Q: What does ML-r2SCAN+rVV10 give for TiAl(101) on CoSi(110) (FeSi structure)?
A: The equilibrium interfacial distance d$_{0}$ is 1.73 Å.

Q: What does ML-r2SCAN+rVV10 give for Ir(001) on Li2O(111) (antifluorite structure)?
A: The equilibrium interfacial distance d$_{0}$ is 2.21 Å.

Task: estimate the ML-r2SCAN+rVV10 result for an iridium(111) coating on Ti-terminated Ti$_{2}$SC(0001).
Answer: equilibrium interfacial distance d$_{0}$ 2.25 Å

Task: estimate the ML-r2SCAN+rVV10 result for a potassium(110) coating on sodium chloride (001).
Answer: equilibrium interfacial distance d$_{0}$ 3.42 Å

Q: What does ML-r2SCAN+rVV10 give for Ru(0001) on IrO2(100) (rutile structure)?
A: The equilibrium interfacial distance d$_{0}$ is 1.62 Å.

Q: What does ML-r2SCAN+rVV10 give for a titanium nitride (001) coating on scandium phosphate (100)?
A: The equilibrium interfacial distance d$_{0}$ is 2.10 Å.

Q: What does ML-r2SCAN+rVV10 give for a nickel(111) coating on Al-terminated titanium aluminum carbide 312 (0001)?
A: The equilibrium interfacial distance d$_{0}$ is 1.94 Å.

Q: What does ML-r2SCAN+rVV10 give for an indium(101) coating on sodium chloride (001)?
A: The equilibrium interfacial distance d$_{0}$ is 3.56 Å.

Q: What does ML-r2SCAN+rVV10 give for Ag(111) on SiC(11−20) (4H structure)?
A: The equilibrium interfacial distance d$_{0}$ is 2.12 Å.

Q: What does ML-r2SCAN+rVV10 give for a platinum(001) coating on nickel disilicide (111)?
A: The equilibrium interfacial distance d$_{0}$ is 1.54 Å.

Task: estimate the ML-r2SCAN+rVV10 result for an iridium(111) coating on nickel disilicide (110).
Answer: equilibrium interfacial distance d$_{0}$ 1.94 Å

Task: estimate the ML-r2SCAN+rVV10 result for a palladium(001) coating on molybdenum disilicide (101).
Answer: equilibrium interfacial distance d$_{0}$ 1.53 Å

Q: What does ML-r2SCAN+rVV10 give for a ruthenium aluminide (110) coating on BaO-terminated barium titanate (001)?
A: The equilibrium interfacial distance d$_{0}$ is 2.85 Å.

Task: estimate the ML-r2SCAN+rVV10 result for a rhodium(001) coating on TaN-terminated ditantalum nitride (10$\bar{1}$1).
Answer: equilibrium interfacial distance d$_{0}$ 1.66 Å

Q: What does ML-r2SCAN+rVV10 give for CuZn(110) on NbB(111) (CrB structure)?
A: The equilibrium interfacial distance d$_{0}$ is 1.82 Å.

Task: estimate the ML-r2SCAN+rVV10 result for a rhodium(111) coating on B-terminated magnesium diboride (0001).
Answer: equilibrium interfacial distance d$_{0}$ 1.83 Å